Estimates, from a fitted model

For each compound: ML-estimated energy gap [eV]; ML-estimated enthalpy of formation from the elements [eV per atom]; ML-estimated Debye temperature θ_D [K]; ML-estimated bulk modulus [GPa]; ML-estimated volume per atom [Å³]
NaGe3As3: 1.6, -0.20, 221, 28, 24.5
PbSe0.97S0.03: 0.23, -0.50, 164, 52, 28.6
DyV2BrO9 (space group #57): 2.7, -2.2, 335, 57, 14.45
Sr2Ba(BO3)2: 5.8, -3.1, 316, 70, 14.10
strontium mercury phosphide (Sr2HgP2): 1.2, -0.9, 241, 51, 26.9
Ni3WO6: 2.8, -1.7, 478, 180, 10.25
BAs0.79Sb0.21: 1.6, -0.08, 598, 140, 14.45
Tb0.2Ce0.8SF: 2.0, -3.3, 341, 100, 18.32
ordered CaTe0.2S0.8: 4.0, -2.3, 368, 57, 24.9
Bi2Se2.81Te0.19: 0.39, -0.28, 176, 41, 28.7
Mg0.2Ca0.8O (space group P63mc): 6.5, -3.2, 655, 120, 12.86
Tm3GaS6 (space group Cmc21): 2.9, -2.0, 284, 78, 22.1
Cs1.94Tl0.06TeI6: 1.5, -0.9, 105, 13, 44.5
MgTe0.3S0.7: 3.7, -1.5, 292, 54, 25.2
Ca2SN2: 1.9, -1.3, 425, 69, 17.03
Fe0.7Co0.3F2: 5.3, -2.4, 420, 100, 11.97
LaCsOTe: 3.0, -2.4, 153, 35, 31.9
Cd0.99Bi0.01O: 2.5, -1.3, 339, 150, 13.03
BaHgSnSe4: 2.2, -1.0, 161, 27, 31.1
CrI2.7Cl0.3: 1.0, -0.66, 149, 18, 32.1
SrReH9: 3.7, -0.22, 317, 26, 9.66
zirconium manganese oxide (ZrMnO3): 3.8, -3.1, 522, 160, 11.99
scandium gallium oxide (Sc3GaO6): 5.7, -3.5, 642, 190, 11.39
K10Ge4Hg4S17: 2.8, -0.9, 189, 24, 26.6